crystal & symmetry & system & functional & result \\
\hline
NdTcBi5 & P4/nmm & (111) surface & ML-r2SCAN+rVV10 & surface formation energy 0.68 J/m^2 \\
ScNbN2 & P63/mmc & - & ML-r2SCAN, quasi-harmonic to first order & α_V/3 at 300 K (r2SCAN) 5.5 ppm/°C \\